Machine-learning estimates for real and hypothetical materials (not first-principles results):

## K₂SnCl₆ (111) [Fm-3m]/FeSe₂ (101) [Pnnm]
ML-r2SCAN+rVV10 with HSE06 band edges results
ΔEv (K₂SnCl₆ relative to FeSe₂): -2.68 eV

## R-3m RbHoSe2(10-14) on R-3m Ba3As2O8(01-15)
ML-r2SCAN+rVV10 with HSE06 band edges results
remark: 4f levels left out
ΔEv (RbHoSe₂ relative to Ba₃As₂O₈): 3.21 eV

## NiPS₃ (001) [C2/m]/Si₂N₂O (010) [Cmc2₁], coincidence cell 2
ML-r2SCAN+rVV10 with HSE06 band edges results
ΔEv (NiPS₃ relative to Si₂N₂O): 0.30 eV

## TiCoSb (110) [F-43m]/IrF₃ (0001) [R-3c]
ML-r2SCAN+rVV10 with HSE06 band edges results
ΔEv (TiCoSb relative to IrF₃): 0.76 eV

## BeTe (110) [F-43m]/LaTaO₄ (100) [P2₁/c]
ML-r2SCAN+rVV10 with HSE06 band edges results
ΔEv (BeTe relative to LaTaO₄): 3.61 eV

## Cu₂CdSiTe₄ (110) [I-42m]/SrMnO₃ (110) [Pm-3m]
ML-r2SCAN+rVV10 with HSE06 band edges results
ΔEv (Cu₂CdSiTe₄ relative to SrMnO₃): 1.48 eV

## Ge (100) [Fd-3m]/RbErS₂ (10-14) [R-3m]
ML-r2SCAN+rVV10 with HSE06 band edges results
remark: 4f levels left out
ΔEv (Ge relative to RbErS₂): 2.27 eV

## Li₂O (111) [Fm-3m]/Ag₂MoO₄ (111) [Fd-3m]
ML-r2SCAN+rVV10 with HSE06 band edges results
ΔEv (Li₂O relative to Ag₂MoO₄): 0.06 eV

## Na₂Se (110) [Fm-3m]/Ge₃N₄ (10-10) [P31c]
ML-r2SCAN+rVV10 with HSE06 band edges results
ΔEv (Na₂Se relative to Ge₃N₄): 0.23 eV

## MgTe₂ (110) [Pa-3]/AlAsO₄ (10-12) [P3₁21], coincidence cell 4
ML-r2SCAN+rVV10 with HSE06 band edges results
ΔEv (MgTe₂ relative to AlAsO₄): 4.11 eV

## CuAlO₂ (10-10) [P6₃/mmc]/Rb₂Se (111) [Fm-3m]
ML-r2SCAN+rVV10 with HSE06 band edges results
ΔEv (CuAlO₂ relative to Rb₂Se): -1.79 eV

## Pnnm RuP2(101) on Fm-3m MgO(100)
ML-r2SCAN+rVV10 with HSE06 band edges results
ΔEv (RuP₂ relative to MgO): 2.16 eV